GeTe2O6 (P2_1/c), antimony replacing tellurium (SbTe)
functional: ML-r²SCAN with HSE06 band edges
remark: further charges may be stable
E(0/-) - E_VBM: 1.90 eV

Ga6Sb5Se6 (P2), gallium vacancy (VGa)
functional: ML-DFT-HSE06
remark: further charges may be stable
E(0/-) - E_VBM: 0.26 eV

ZrS3 (P2_1/m), bromine replacing sulfur (BrS)
functional: ML-DD-RSH-CAM
remark: further charges may be stable
E(0/-) - E_VBM: 2.15 eV

MgAgAsO4 (I-4), nitrogen replacing oxygen (NO)
functional: ML-r²SCAN with HSE06 band edges
remark: further charges may be stable
E(0/-) - E_VBM: 2.43 eV

skutterudite CoP3, carbon replacing phosphorus (CP)
functional: ML-r²SCAN with HSE06 band edges
remark: further charges may be stable
E(0/-) - E_VBM: 0.00 eV

MoNa4O5 (P-1), oxygen vacancy (VO)
functional: ML-DFT-HSE06
remark: further charges may be stable
E(0/-) - E_VBM: 4.03 eV

ScB2O4F (P3_2), oxygen-on-fluorine antisite (OF)
functional: ML-DFT-HSE06
remark: further charges may be stable
E(0/-) - E_VBM: 1.97 eV

SAlCl4 (P-42c), chlorine self-interstitial (Cl_{i})
functional: ML-DFT-HSE06
remark: further charges may be stable
E(0/-) - E_VBM: 1.66 eV

TcSeS (F-43m), nitrogen replacing sulfur (NS)
functional: ML-r²SCAN+rVV10 with HSE06 band edges
remark: further charges may be stable
E(0/-) - E_VBM: 0.38 eV

Ca3(BO3)P (P63/mmc), Be on B's site
functional: ML-DFT-HSE06
remark: further charges may be stable
E(0/-) - E_VBM: 0.26 eV

orthorhombic CaKF3 (Pnma), fluorine vacancy (VF)
functional: ML-DD-RSH-CAM
remark: further charges may be stable
E(0/-) - E_VBM: 9.34 eV

AuBaF6 (C2/m), fluorine self-interstitial (F_{i})
functional: ML-DFT-HSE06
remark: further charges may be stable
E(0/-) - E_VBM: 1.74 eV